Estimated by a model fitted to DFT

[estimated r²SCAN+rVV10] P6_3/mmc titanium (0001) on a P6/mmm SrPd5 (11-21) substrate: work of separation = 4.51 J m-2
[estimated r²SCAN+rVV10] Ba(110) on AlN(11−20) (wurtzite structure) (remark: this method failed its lab check): work of separation = 1.19 J m-2